# Output of a DFT surrogate for possibly hypothetical materials (not calculations)

We ran ML-r2SCAN meta-GGA on orthorhombic Nb3TiIn (Cmcm) and found that its elastic stiffness C11 is 203 GPa.
When orthorhombic ScGeSe3 (Cmc21) is calculated with ML-r²SCAN+rVV10, the elastic stiffness C11 is 93 GPa.
When cubic Na15Cu4 (I-43d) is calculated with ML-r2SCAN meta-GGA, the elastic stiffness C11 is 15 GPa.
When monoclinic Hf5Ni2Bi5Ru8 (P21/m) is calculated with ML-r2SCAN meta-GGA, the elastic stiffness C11 is 212 GPa.
We ran ML-r2SCAN meta-GGA on cubic BaCo4SiS16 (F-43m) and found that its elastic stiffness C11 is 112 GPa.
We ran ML-r2SCAN meta-GGA on hexagonal BaGa12O19 (barium hexagallate) (P63mc) and found that its elastic stiffness C11 is 339 GPa.
When trigonal LiHgCl3 (P3121) is calculated with ML-r²SCAN+rVV10, the elastic stiffness C11 is 39 GPa.
We ran ML-r2SCAN meta-GGA on CaYRhGa (Amm2) and found that its elastic stiffness C11 is 91 GPa.
We ran ML-r2SCAN meta-GGA on orthorhombic Ho3ScCoCu4Si5 (Immm) and found that its elastic stiffness C11 is 221 GPa.
We ran ML-r2SCAN meta-GGA on tetragonal Ce4Sb8SeBr4O24 (P41) and found that its elastic stiffness C11 is 109 GPa.
When monoclinic Sc5Bi3Sb5As2O30 (P2/c) is calculated with ML-r2SCAN meta-GGA, the elastic stiffness C11 is 277 GPa.
When orthorhombic LiPbCrO4 (Pna21) is calculated with ML-r2SCAN meta-GGA, the elastic stiffness C11 is 209 GPa.
We ran ML-r2SCAN meta-GGA on cubic DyLa3 (Pm-3m) and found that its elastic stiffness C11 is 46 GPa.
When orthorhombic Al3Mo2Pd6W (Imm2) is calculated with ML-r2SCAN meta-GGA, the elastic stiffness C11 is 339 GPa.
We ran ML-r²SCAN+U on HfTeO4 (I41/amd) and found that its elastic stiffness C11 is 328 GPa.
We ran ML-r2SCAN meta-GGA on hexagonal Zr4Ni3Ge6Ir9Rh4 (P6/mmm) and found that its elastic stiffness C11 is 379 GPa.